Compound & Space group & Method & Eg (r2SCAN+SOC) [eV] \\
\hline
ZnCdMg6S8 & P4/mmm & ML-r2SCAN with spin–orbit coupling & 1.43 \\
CsKBa2Bi2 & P4mm & ML-r2SCAN with spin–orbit coupling & 0.54 \\
C14H11IN2S & P-1 & ML-r2SCAN with spin–orbit coupling & 2.65 \\
SrB2Se4 & Cccm & ML-r2SCAN with spin–orbit coupling & 1.92 \\
CsNa5Br6 & C2/m & ML-r2SCAN with spin–orbit coupling & 4.81 \\
HgZnSe4C4N4 & I-4 & ML-r2SCAN with spin–orbit coupling & 2.69 \\
Sr2Ca2P2Se & I4/mmm & ML-r2SCAN with spin–orbit coupling & 1.17 \\
Al2RaSe4 & I422 & ML-r2SCAN with spin–orbit coupling & 3.47 \\
C8H12ClN3O3S & P21 & ML-r2SCAN with spin–orbit coupling & 3.06 \\
AgCu2AlMg11S14 & I-42m & ML-r2SCAN with spin–orbit coupling & 2.34 \\
Rb9At2Pb3Cl21 & P21 & ML-r2SCAN with spin–orbit coupling & 0.66 \\
C16H16F4O4 & I-4 & ML-r2SCAN with spin–orbit coupling & 4.86 \\
MgSr2RaS4 & P2/m & ML-r2SCAN with spin–orbit coupling & 2.56 \\
Ba16AlTe2As10Au3 & I-4 & ML-r2SCAN with spin–orbit coupling & 0.91 \\
Ag2NaKCl4 & I222 & ML-r2SCAN with spin–orbit coupling & 1.80 \\
SnGe(PO4)2 & C2/c & ML-r2SCAN with spin–orbit coupling & 4.22 \\
K3LaBr6 & P63/m & ML-r2SCAN with spin–orbit coupling & 4.29 \\
GdLaHgO4 & I4mm & ML-r2SCAN with spin–orbit coupling & 1.55 \\
AlBeAgTe3 & Cc & ML-r2SCAN with spin–orbit coupling & 1.75 \\
BaMgCd6O8 & Cm & ML-r2SCAN with spin–orbit coupling & 0.69 \\
HfRb2F6 & P-3m1 & ML-r2SCAN with spin–orbit coupling & 8.00 \\
ZnBa2BN3 & P4/mmm & ML-r2SCAN with spin–orbit coupling & 0.85 \\
ZnNa6Cl8 & Fm-3m & ML-r2SCAN with spin–orbit coupling & 5.08 \\
HgZnFrBrF6 & P63/mmc & ML-r2SCAN with spin–orbit coupling & 1.34 \\